Properties predicted by machine learning for possibly hypothetical materials (not first-principles results).

Al0.75Ga0.25Sb/In0.0625Ga0.9375As0.25Sb0.75 on AlSb(001)
functional: ML-HSE06 + SOC
remark: this method failed a lab check
VBO (Al$_{0.75}$Ga$_{0.25}$Sb relative to In$_{0.0625}$Ga$_{0.9375}$As$_{0.25}$Sb$_{0.75}$): -0.4 eV

junction between In$_{0.75}$Ga$_{0.25}$As$_{0.1875}$P$_{0.8125}$ and Hg$_{0.625}$Cd$_{0.1875}$Mg$_{0.1875}$S$_{0.875}$Se$_{0.125}$ on AlAs$_{0.25}$P$_{0.75}$(001)
functional: ML-HSE06 + SOC
remark: this method failed a lab check
VBO (In$_{0.75}$Ga$_{0.25}$As$_{0.1875}$P$_{0.8125}$ relative to Hg$_{0.625}$Cd$_{0.1875}$Mg$_{0.1875}$S$_{0.875}$Se$_{0.125}$): 0.6 eV

junction between Ge and In$_{0.3125}$Al$_{0.6875}$As$_{0.3125}$P$_{0.6875}$ on Ge(001)
functional: ML-HSE06 + SOC
remark: this method failed a lab check
VBO (Ge relative to In$_{0.3125}$Al$_{0.6875}$As$_{0.3125}$P$_{0.6875}$): 1.2 eV

junction between Al$_{0.375}$In$_{0.625}$P and Cd$_{0.625}$Zn$_{0.375}$S on Zn$_{0.6875}$Cd$_{0.3125}$S(110)
functional: ML-HSE06 + SOC
remark: this method failed a lab check
VBO (In$_{0.625}$Al$_{0.375}$P relative to Zn$_{0.375}$Cd$_{0.625}$S): 1.0 eV